Estimates for ideal, clean interfaces

{"compound": "P4/nmm SrHBr(001) on P63/mmc MoSe2(0001)", "method": "estimated r²SCAN+rVV10", "work of separation (WoS) [J/m2]": 0.22}
{"compound": "I4/mcm Co2B(101) on P63/mmc BN(0001)", "method": "estimated r²SCAN+rVV10", "remark": "this method failed a lab check: work of separation", "work of separation (WoS) [J/m2]": 0.4}
{"compound": "I4/mmm Gd2BiO2(001) on P6/mmm YGa2(10-11)", "method": "estimated r²SCAN+rVV10", "work of separation (WoS) [J/m2]": 1.9}
{"compound": "W5Si3(101) on top of MgPdF6(01-12)", "method": "estimated r²SCAN+rVV10", "remark": "this method failed a lab check: work of separation", "work of separation (WoS) [J/m2]": 4.47}
{"compound": "NdSF(001) on top of In2Si2O7(110)", "method": "estimated r²SCAN+rVV10", "work of separation (WoS) [J/m2]": 0.98}
{"compound": "Pnnm PtGe2(101) on P63/mmc VP(10-10)", "method": "estimated r²SCAN+rVV10", "work of separation (WoS) [J/m2]": 2.19}
{"compound": "CdF2(110) on top of BaAgP(10-10)", "method": "estimated r²SCAN+rVV10", "work of separation (WoS) [J/m2]": 1.06}
{"compound": "I4/mmm CaO2(001) on Pnma Ba3GeO(010)", "method": "estimated r²SCAN+rVV10", "work of separation (WoS) [J/m2]": 0.92}